Estimates from a network trained on simulations for materials that may not exist (not first-principles results):

crystal, symmetry, system, theory, remark, result
bilayer HgAl2S4 (space group 160), -, -, ML-r2SCAN+rVV10, this method failed a lab check, work of adhesion (Wad) 0.36 J/m^2
amorphous Ta38Hf26Al19Sr17 oxide, -, -, ML-r2SCAN+rVV10, a learned potential made the glass, formation energy -3.3 eV/atom
P1 Sc2 Se1, R-3m, (01-12) facet, ML-r2SCAN+rVV10, -, E_vac − EF 3.7 eV
O4 Sc1 Y1, P-1, -, ML-r2SCAN, -, electronic part of the relative permittivity (εel) 4.1
TiC/GaN (10-10) interface, -, -, ML-r2SCAN with HSE06 band edges, this method failed a lab check, n-type barrier height 0.6 eV
"In0.5625Ga0.4375As0.125P0.875–Al0.75Ga0.25As heterointerface, (001) orientation, at the in-plane lattice constant of ZnTe", -, -, ML-HSE06+SOC, this method failed a lab check, conduction-band offset (Al0.75Ga0.25As minus In0.5625Ga0.4375As0.125P0.875) 0.4 eV
Bi2TeS2, R3m, Fe on Bi's site, ML-r2SCAN+rVV10 with HSE06 band edges, further charges may be stable, acceptor level (0/-) above Ev 0.8 eV
melt-quenched amorphous aluminum yttrium silicon oxynitride (Al0.43Y0.31Si0.26O1.185N0.296), -, -, an ML model of a learned potential, -, mass density 3.7 g cm⁻³
K6CaU2Se8S, Cc, -, ML-r2SCAN+rVV10, -, K0 28 GPa
Al1 As1 Cd4 Cs2 P1 Te7, P-1, -, ML-r2SCAN+rVV10, -, predicted electronic band gap 1.0 eV
Au1 B7 Ga24 N32, P1, -, ML-r2SCAN, -, K0 204 GPa
Al2 O5 Sr2, R-3m, -, ML-r2SCAN+rVV10, -, formation energy -3.2 eV/atom
melt-quenched amorphous As0.39Te0.3Ge0.19Se0.12, -, -, ML-r2SCAN+rVV10, a learned potential made the glass, Young's modulus 23 GPa
IrY on amorphous HfO2, -, -, ML-r2SCAN, a learned potential made the glass, unrelaxed W_sep 3.2 J/m^2
Co12 Ga4 La1 Ni3 Pt1, Pm, -, ML-r2SCAN, -, K0 160 GPa
Ga1 La1 Pt2 Zn1, I-4m2, (105) facet, ML-RPBE, -, DFT-RPBE adsorption energy E_ads of H -0.2 eV